Properties predicted by machine learning for known or invented materials:

With ML-r2SCAN+rVV10, we obtain for amorphous Zr80N10Si10 oxynitride with 50% N (remark: a learned potential made the glass) a formation energy of -2.49 eV/atom.
Calculations on amorphous 50PbO·36.4TeO2·13.6Bi2O3 with ML-r2SCAN+rVV10 (remark: a learned potential made the glass) yield a formation energy of -1.22 eV/atom.
Calculations on amorphous Ge7Si6Se64Te23 with ML-r2SCAN+rVV10 (remark: a learned potential made the glass) yield a formation energy of -0.05 eV/atom.
With ML-r2SCAN+rVV10, we obtain for amorphous Nb35Se28Te37 (remark: a learned potential made the glass) a formation energy of -0.46 eV/atom.
Calculations on amorphous Al81Si19 oxynitride with 35% N with ML-r2SCAN+rVV10 (remark: a learned potential made the glass) yield a formation energy of -2.46 eV/atom.
With ML-r2SCAN+rVV10, we obtain for amorphous In59Ga32Sb9 oxide (remark: a learned potential made the glass) a formation energy of -1.84 eV/atom.
With ML-r2SCAN+rVV10, we obtain for amorphous Hf53Zr47 (density 2.582 g/cm³) (remark: a learned potential made the glass) a formation energy of 0.24 eV/atom.
Calculations on amorphous 49ZrO2·26TiO2·25SiO2 with ML-r2SCAN+rVV10 (remark: a learned potential made the glass) yield a formation energy of -3.38 eV/atom.